The numbers that follow are not calculations or measurements: all are machine-learned estimates of what the specified method would give. Some random noise has been added.

Applied to an interface holding 8.8 Mg atoms per square nanometre between Zn (0001) and Ta$_{2}$C (01$\bar{1}$2) (remark: not checked against measurements), ML-predicted DFT (r2SCAN) gives the relaxed work of adhesion as about 1.74 J/m2.
The ML-predicted DFT (r2SCAN) result for the relaxed separation work of the interface between Ta (110) and N-terminated Ta$_{2}$N (11$\bar{2}$1) containing H at a coverage of 1/3 ML (remark: not checked against measurements) is about 3.4 J/m2.
The ML-predicted r²SCAN+rVV10 data give the relaxed separation work (lower of the values for leaving the impurity on the film or on the substrate) for Cd (0001) bonded to B-terminated Ta$_{2}$B (001) with Zr at 7.0 atoms per nm² in between (remark: this method has passed no lab check, and failed one on pairs that react) as 2.5 J/m2.
In ML-predicted DFT (r2SCAN), the work of separation associated with the Zr (0001)/AlF$_{3}$ (11$\bar{2}$0) interface with Mg impurities at 7.7e14 cm⁻² (remark: not checked against measurements) is 0.7 J/m2.
For the relaxed adhesion energy (work per area to split the interface, minimized over which surface keeps the impurity) for an interface holding 14.1 atoms of B per square nanometre between Ru (0001) and Zr-terminated ZrB$_{2}$ (0001) (remark: this method has passed no lab check, and failed one on pairs that react), the ML-predicted r²SCAN+rVV10 value is 5.68 J/m2.
In the case of the TiN (001)/rock salt-structured TaN (001) stack with Cl at a coverage of 0.39 ML between the layers (remark: not checked against measurements), the work of adhesion (energy per area to part the interface into relaxed surfaces, leaving the impurity where the energy is lower) from ML-predicted DFT (r2SCAN) is 0.6 J/m2.
Note that the ML-predicted DFT (r2SCAN) relaxed interfacial work of separation for a film of Tl (0001) on PtCoO$_{2}$ (11$\bar{2}$0) with an amount of B equivalent to 1/2 ML at the interface (remark: not checked against measurements) is 0.7 J/m2.
